These calculated values have been blurred a little, so none is exact

According to approximate HSE06, the H interstitial in the first coordination shell of a vacant O site in HfO2 in Pca21 has a location of ε(-1/-3) above the valence band edge of 5.53 eV.